compound; space group; functional; absorption of a small sphere in water (400 to 700 nm) [μm²/μm³]
Ba6Ca3Zn6Ga28; Cmmm; ML-r²SCAN; 11.5
orthorhombic CuMnPdZr; Pmmm, no. 47; ML-r²SCAN; 12.8
monoclinic GeIr16Mg2Pd4; P21/m, no. 11; ML-r²SCAN; 9.5
ScRh5Ag2; I4/mmm; ML-r²SCAN; 11.6
tetragonal FeVZr2; P4/mmm, no. 123; ML-r²SCAN; 12.4
monoclinic Mg2N6Ta3Ti; C2/m, no. 12; ML-r²SCAN; 28.3
tetragonal Ir3La2PtSi4; P4/nmm, no. 129; ML-r²SCAN; 18.9
tetragonal Ca2PtRh5Y2; P4/mbm, no. 127; ML-r²SCAN; 18.7
tetragonal AuGa2Pd7; I4/mmm, no. 139; ML-r²SCAN; 18.5
Mo5CuPd6; Immm; ML-r²SCAN; 9.8
tetragonal Fe3Sc4Y; P4/mmm, no. 123; ML-r²SCAN; 18.2
cubic Co4InSi3Sr2; P-43m, no. 215; ML-r²SCAN; 21.5
tetragonal GaPd4Zr5; P4/mmm, no. 123; ML-r²SCAN; 22.9
Mg2IrIn; P4/mmm; ML-r²SCAN; 17.7
monoclinic N4Re3; C2/m, no. 12; ML-r²SCAN; 9.5
orthorhombic HfHoPt; Pnma, no. 62; ML-r²SCAN; 16.7
monoclinic C6Nb5Ti; C2/m, no. 12; ML-r²SCAN; 17.0
monoclinic Ga2Ni7Zn2; C2/m, no. 12; ML-r²SCAN; 22.5
tetragonal Ge2InSrZn; I-4m2, no. 119; ML-r²SCAN; 10.7
rhombohedral AgF2V; R-3m, no. 166; ML-r²SCAN+U+rVV10; 32.7
triclinic Cu7SnZn4; P-1, no. 2; ML-r²SCAN; 16.5
orthorhombic BaCo5Ti2; Pbam, no. 55; ML-r²SCAN; 11.3
Y5SiSe4; I4/m; ML-r²SCAN; 16.4
V8GaNiIr5O5; P4/mmm; ML-r²SCAN; 12.6
V4CoS3; P321; ML-r²SCAN; 13.7
LaMg4CuBiPd4; P42/mnm; ML-r²SCAN; 21.5
rhombohedral Ga2In7Mg7; R-3m, no. 166; ML-r²SCAN; 5.27
tetragonal GaIr5Y2; I4mm, no. 107; ML-r²SCAN; 12.5
Co2Rh3Ga; P4/mmm; ML-r²SCAN; 11.4
monoclinic B4La3Rh2; C2/m, no. 12; ML-r²SCAN; 15.8
orthorhombic Rh2Ru3V3; Pmmm, no. 47; ML-r²SCAN; 6.67
YSnS3; Cmc21; ML-r²SCAN+rVV10; 6.99